These calculated values have been blurred a little, so none is exact

With approximate r2SCAN meta-GGA, we obtain for titanium-vacancy-assisted migration of titanium-site hafnium in rutile titanium(IV) oxide (P42/mnm) (net charge -4) an energy barrier for migration along [0 0 1] of 2.36 eV.
With approximate HSE06 hybrid DFT, we obtain for the nitrogen–aluminum complex (N_O–Al_Ga) in indium gallium zinc oxide (P2/m) (ordered mixed crystal) an E_bind (positive = bound) for Al_Ga^{0} + N_O^{-} ⇌ (Al_Ga–N_O)^{-} of -0.58 eV.
Calculations on the carbon–boron complex (C_i–B_C) in 4H-carborundum with approximate HSE06 hybrid DFT (remark: B_C–C_i(+1) has rearranged away from the named sites) yield a (-/+) transition level above the valence band of 2.03 eV.
Calculations on In migration by the interstitial mechanism in HfO2 (Pca21) (polar orthorhombic, charge +1) with approximate HSE06 hybrid DFT yield an energy barrier for migration along [0 0 1] of 1.57 eV.